Estimates for ideal, clean interfaces

According to surrogate r2SCAN+rVV10, I41md TaP(001) on P21/c TaON(100) (remark: this method failed a lab check: work of separation) has a work of separation per unit area of 3.41 J/m². At the surrogate r2SCAN+rVV10 level, Chevrel-phase Mo3Te4 (10-11)/δ-Ni2Si (100) shows a work of separation per unit area of 1.89 J/m². According to surrogate r2SCAN+rVV10, P-3m1 MgBe2N2(0001) on Fd-3m C(111) has a work of separation per unit area of 2.76 J/m². According to surrogate r2SCAN+rVV10, orthorhombic Pt2Ge3 (001)/chalcopyrite CaGeN2 (100) (remark: this method failed a lab check: work of separation) has a work of separation per unit area of 2.13 J/m². At the surrogate r2SCAN+rVV10 level, a film of strontium (111) on lead(II) oxide (001) (remark: this method failed a lab check: a work of adhesion's change between two substrates) shows an interface separation energy of 0.43 J/m². At the surrogate r2SCAN+rVV10 level, cubic ZrMo2 (110)/C15 LuIr2 (100) shows a work of separation per unit area of 4.7 J/m². At the surrogate r2SCAN+rVV10 level, orthorhombic calcium bromide (010)/tetragonal lead titanate (210) shows a work of separation per unit area of 0.85 J/m². At the surrogate r2SCAN+rVV10 level, orthorhombic platinum digermanide (010)/fcc copper (111) shows a work of separation per unit area of 2.38 J/m². According to surrogate r2SCAN+rVV10, cubic LaCd (100)/B27-TiB (001) has a work of separation per unit area of 2.67 J/m². According to surrogate r2SCAN+rVV10, Fd-3m LiZn(111) on P21/c Ba2Bi2O5(10-1) (remark: this method failed a lab check: work of separation) has a work of separation per unit area of 1.14 J/m². According to surrogate r2SCAN+rVV10, B2 TiRe (110)/orthorhombic Ti9Se2 (010) has a work of separation per unit area of 3.64 J/m². At the surrogate r2SCAN+rVV10 level, P42/mnm MoO2(001) on R-3m CdCN2(01-12) (remark: this method failed a lab check: work of separation) shows a work of separation per unit area of 1.21 J/m².